Estimated by a model fitted to DFT

## TiRe(100)/molybdenum diphosphide (010) junction
estimated r2SCAN+rVV10 results
work of separation: 4.69 J m-2

## rhenium(0001)/Ta-ended tantalum diboride (0001)
estimated r2SCAN+rVV10 results
remark: this method has passed no lab check, and failed one on pairs that react
work of separation: 5.7 J m-2